Machine-learning estimates for possibly hypothetical materials:

With ML-r²SCAN+U, we obtain for SrCrSn2F8 (Pmmm) a vibrational free energy F_vib at T = 50 K of 39 meV atom⁻¹.

With ML-r²SCAN, we obtain for Y3CdAlS7 (P6_3) a reflectivity below the band gap of 0.19.

With ML-r²SCAN, we obtain for AcIn5Sb2O12 (Pbam) a vibrational free energy F_vib at T = 298 K of 22 meV atom⁻¹.

Calculations on Fe13Rh2 (P-1) with ML-r²SCAN yield a net magnetic moment μ of 2.34 Bohr magnetons per atom.

Calculations on CsKTl2S2 (P-3m1) with ML-r²SCAN shifted to the HSE06 gap + spin-orbit coupling yield a n(589 nm) of 3.0.

Calculations on BaPd2S3 (P4_12_12) with ML-r²SCAN yield a highest electromechanical coupling k² in the thickness-shear mode of 0 %.

With ML-r²SCAN + spin-orbit coupling, we obtain for SrYAgS3 (P2_1/m) a coefficient α of the SOC-induced valence-band spin splitting of 0.000 eV Å.

With ML-r²SCAN shifted to the HSE06 gap, we obtain for barium magnesium fluoride (BaMgF4) (P4/mmm) a n(589 nm) of 1.5.

With ML-r²SCAN shifted to the HSE06 gap, we obtain for LiTl(VO3)2 (Pbca) a n(589 nm) of 2.2.

With ML-r²SCAN shifted to the HSE06 gap, we obtain for rubidium difluorophosphate (RbPO2F2) (Pnma) an Abbe's number of 90.

Calculations on ThHGe2 (Cmcm) with ML-r²SCAN yield an elastic stiffness constant C13 of 67 GPa.

With ML-r²SCAN, we obtain for ScMgCu (I4/mmm) an average interband ε₂ between 800 and 2500 nm of 33.

Calculations on Fr3Na3As2S6 (Cmc2_1) with ML-r²SCAN+rVV10 and r²SCAN yield a largest longitudinal open-circuit electric field per unit uniaxial stress of 80 mV m/N.

With ML-r²SCAN shifted to the HSE06 gap, we obtain for Ba2Pb2K2PaO8Cl (P4/mmm) a direct contribution to the absorption coefficient at 589 nm of 0 per μm.

With ML-r²SCAN, we obtain for AgWAsO6 (P-31c) a ΔE(VB1–VB2) of 0.09 eV.

Calculations on W2Mn2C3 (R-3m) with ML-GGA-PBEsol yield a Fermi-level spin polarization magnitude of 0 %.